Approximate values: calculated results with some random noise added.

The approximate r2SCAN with HSE06 band edges value of the E_F − E_v at the interface for a ZrB12/AlN(10-10) Schottky junction (remark: this method failed its lab check) is 3.47 eV.
Our approximate r2SCAN+rVV10 with HSE06 band edges estimate of the band offset CBM(GaSb) − CBM(MgSe) for GaSb(100) [F-43m] deposited on MgSe(100) [Fm-3m] is -0.5 eV.
Checked the approximate r2SCAN 3D migration energy barrier E_m for the Ti–vacancy pair moving on the Y sublattice in bixbyite Y2O3 (-2 charge state) and got 2.47 eV.
The approximate r2SCAN data give the 3D migration energy barrier E_m for O migration by the interstitial mechanism in Ta (Im-3m, bcc) as 1.22 eV.
For a ZrC/GaP(100) Schottky junction (remark: this method failed a lab check: a barrier's change between two contacts on one III–V crystal; this method failed a lab check: a barrier's change between two nitrides or other such compounds on Si or Ge), the E_c − E_F at the interface at the approximate r2SCAN with HSE06 band edges level of theory is about 1.3 eV.
Next is a crystalline Mo3AlN4 gate on amorphous Al2O3, with 4.5 O/nm² at the interface (remark: a learned potential made the glass), where approximate r2SCAN puts the work of separation with slabs frozen at the interface geometry at 3.7 J m-2.
Approximate r2SCAN predicts the E_seg (from bulk Si) for Al substituting for Ge or Si at the Ge/Si(001) heterointerface (0.84 × 10¹⁴ atoms per square centimeter) to be about -0.60 eV.
The entry for Cl migration by the vacancy mechanism in MgO (Fm-3m, rock-salt, on O's site, paired with a vacancy of O, charge +3) records the approximate HSE06 3D migration energy barrier E_m as 2.6 eV.
Estimated migration barrier E_m in the [0 1 1] direction for N hopping between interstitial positions in diamond-cubic Si (+1 charge state) (remark: The lowest form's or the saddle's largest moves, in the smaller cell and then in HSE06, add up to over 0.8 Å, so HSE06's value is less sure) (approximate HSE06): about 1.5 eV.
Modelling a crystalline TaAlN2 gate on amorphous Al2O3, with 4.5 O/nm² at the interface (remark: a learned potential made the glass) with approximate r2SCAN, one finds that the work of separation with slabs frozen at the interface geometry is 4.48 J m-2.
